Surrogate-model predictions

formula & symmetry & system & method & result \\
\hline
monoclinic HfO$_2$ & P2$_1$/c & chromium in an interstitial position neighboring a tellurium-on-oxygen substitution & ML-hybrid DFT (HSE06) & binding energy (positive if they attract) (between neutral defects) 0.75 eV \\
monoclinic Ga$_2$O$_3$ & - & vanadium in an interstitial position neighboring a calcium-on-gallium substitution & estimated hybrid DFT (HSE06) & binding energy (positive if they attract) (between neutral defects) 3.88 eV \\
Ge & - & nickel in an interstitial position neighboring substitutional boron & surrogate hybrid DFT (HSE06) & binding energy (positive if they attract) (B_Ge(-1) + Ni_i(0) + h⁺ → B_Ge–Ni_i(0)) 0.3 eV \\
Si & - & substitutional nitrogen neighboring substitutional silver & ML-hybrid DFT (HSE06) & binding energy (positive if they attract) (Ag_Si(-1) + N_Si(0) → Ag_Si–N_Si(-1)) 2 eV \\
zinc-blende SiGe & - & lithium in an interstitial position neighboring a silver-on-germanium substitution, ordered mixed crystal & estimated hybrid DFT (HSE06) & binding energy (positive if they attract) (Ag_Ge(0) + Li_i(+1) → Ag_Ge–Li_i(+1)) 0.38 eV \\
4H-SiC & P6$_3$mc & tellurium-on-silicon substitution neighboring silicon on the carbon site & ML-hybrid DFT (HSE06) & binding energy (positive if they attract) (Si_C(0) + Te_Si(+1) → Si_C–Te_Si(+1)) 0.67 eV \\
2H-WS2 & P63/mmc & Ga on S's site next to interstitial W & surrogate hybrid DFT (HSE06) & binding energy (positive if they attract) (between neutral defects) 2.81 eV \\
AlAs & - & silicon-on-aluminum substitution neighboring a carbon-on-aluminum substitution & ML-hybrid DFT (HSE06) & binding energy (positive if they attract) (C_Al(+1) + Si_Al(+1) → C_Al–Si_Al(+2)) -0.28 eV \\
low quartz (SiO$_2$) & - & oxygen self-interstitial neighboring fluorine in an interstitial position & ML-predicted hybrid DFT (HSE06) & binding energy (positive if they attract) (Fermi level at the valence band's top) 0.52 eV \\
BN & F-43m & carbon in an interstitial position neighboring a magnesium-on-boron substitution & ML-predicted hybrid DFT (HSE06) & binding energy (positive if they attract) (between neutral defects) 3.51 eV \\
CuAu-type InGaAs$_2$ & - & scandium-on-indium substitution neighboring a phosphorus-on-indium substitution, ordered mixed crystal & ML-predicted hybrid DFT (HSE06) & binding energy (positive if they attract) (P_In(+1) + Sc_In(0) → P_In–Sc_In(+1)) 0.1 eV \\
zircon-type HfSiO$_4$ & - & zinc-on-hafnium substitution neighboring a boron-on-silicon substitution & ML-estimated hybrid DFT (HSE06) & binding energy (positive if they attract) (B_Si(+1) + Zn_Hf(0) → B_Si–Zn_Hf(+1)) 0.99 eV \\
molybdenite (MoS$_2$) & P6$_3$/mmc & sulfur monovacancy neighboring a silicon-on-molybdenum substitution & estimated hybrid DFT (HSE06) & binding energy (positive if they attract) (Si_Mo(-1) + v_S(0) → Si_Mo–v_S(-1)) 0.71 eV \\
sapphire (Al$_2$O$_3$) & - & fluorine in an interstitial position neighboring a magnesium-on-aluminum substitution & ML-estimated hybrid DFT (HSE06) & binding energy (positive if they attract) (Fermi level at the conduction band's bottom) -0.1 eV \\
ZnO & - & strontium-on-zinc substitution neighboring an arsenic-on-zinc substitution & estimated hybrid DFT (HSE06) & binding energy (positive if they attract) (As_Zn(+3) + Sr_Zn(0) → As_Zn–Sr_Zn(+3)) 0.13 eV \\
beta-Si$_3$N$_4$ & P6$_3$/m & silicon monovacancy neighboring a sodium-on-silicon substitution & ML-predicted hybrid DFT (HSE06) & binding energy (positive if they attract) (Fermi level at mid-gap) -0.06 eV \\
MgO & Fm-3m & Sc on Mg's site next to Sn on Mg's site & surrogate hybrid DFT (HSE06) & binding energy (positive if they attract) (Sc_Mg(0) + Sn_Mg(-1) + e⁻ → Sc_Mg–Sn_Mg(-2)) 0.84 eV \\
ZnTe & - & carbon-on-zinc substitution neighboring a beryllium-on-zinc substitution & ML-predicted hybrid DFT (HSE06) & binding energy (positive if they attract) (Be_Zn(0) + C_Zn(+2) → Be_Zn–C_Zn(+2)) 0.1 eV \\
wurtzite AlN & P63mc & Hf on Al's site next to interstitial K & ML-hybrid DFT (HSE06) & binding energy (positive if they attract) (between neutral defects) 1.41 eV \\
2H-WSe$_2$ & - & nitrogen-on-selenium substitution neighboring a carbon-on-selenium substitution & estimated hybrid DFT (HSE06) & binding energy (positive if they attract) (C_Se(-1) + N_Se(-1) → C_Se–N_Se(-2)) -0.28 eV \\
wurtzite GaN & P63mc & interstitial F next to interstitial N & estimated hybrid DFT (HSE06) & binding energy (positive if they attract) (F_i(-1) + N_i(+1) → F_i–N_i(0)) 1.08 eV \\
zinc-blende GaP & F-43m & Al on Ga's site next to Zn on Ga's site & ML-estimated hybrid DFT (HSE06) & binding energy (positive if they attract) (Fermi level at mid-gap) 0.01 eV \\
rhombohedral LaAlO3 & R-3c & Cl on O's site next to a vacancy of O & estimated hybrid DFT (HSE06) & binding energy (positive if they attract) (between neutral defects) 0.25 eV \\
c-In$_2$O$_3$ & - & sulfur-on-oxygen substitution neighboring a sulfur-on-oxygen substitution & ML-predicted hybrid DFT (HSE06) & binding energy (positive if they attract) (S_O(+2) + S_O(+4) → S_O–S_O(+6)) -0.95 eV \\